Approximate values from a learned model for real and hypothetical materials (not calculations).

tin(II) selenide (space group P-3m1) was studied in ML-r2SCAN+rVV10, where its Im ε_inter at ħω = 1.5 eV equals 12.2.
Within ML-r2SCAN meta-GGA, Fe11Co11Mo2C8 (space group P1) is found to have a L* (CIELAB colour) of 78.6.